Estimated by a model fitted to DFT

At the ML-predicted r2SCAN+rVV10 level, Pbcn Mo2C(101) on P4/mmm TiAlN2(001) [rock salt (100)] shows a W_sep of 4.04 J/m².

According to ML-predicted r2SCAN+rVV10, Co (111) [Fm-3m] on an IrSi (011) [Pnma] substrate has a W_sep of 3.58 J/m².